| Crystal | Space group | Case | Method | Remark | Result |
|---|---|---|---|---|---|
| BiIn3Te2 (110) | I4/mmm, No. 139 | - | ML-RPBE | - | DFT-RPBE adsorption energy E_ads of O 1.15 eV |
| monolayer MoSSe (Se side down) on HfTe2 | - | - | ML-r2SCAN+rVV10 | - | work of adhesion W_adh for rigid separation 0.26 J/m^2 |
| HgF2(110) (Fm-3m)/Ga2O3(100) (C2/m) stack | - | - | ML-r2SCAN+rVV10 | this method failed a lab check | work of separation W_sep 0.94 J/m^2 |
| AuSn2Se3 (010) | Immm, No. 71 | - | ML-r2SCAN+rVV10 | - | work function 4.64 eV |
| Tm2HfFe3Si2B4 | Pnma | - | ML-r²SCAN | - | ħω_p 1.57 eV |
| CuAu3Al (310) | C2/m, No. 12 | - | ML-r²SCAN | - | work function 4.85 eV |
| Fe5Pt2 | I4/mmm, No. 139 | Fe_Pt–Pt_Fe double antisite, charge: 0 | ML-r²SCAN | - | defect formation energy E_form of a closely spaced antisite pair 0.10 eV |
| Ba3Si2As4 | C2/c, No. 15 | Se substitutional on As (Se_As) | ML-DD-RSH-CAM | further charges may be stable | trap level Et − Ev (+1/0) 1.41 eV |